Machine-learning estimates, not calculations

Formula & Symmetry & System & Theory & Migration barrier [eV] \\
\hline
ZnTe & F-43m & Cd migration by the interstitial mechanism, zinc-blende, charge +2 & ML-predicted r²SCAN & 0.42 \\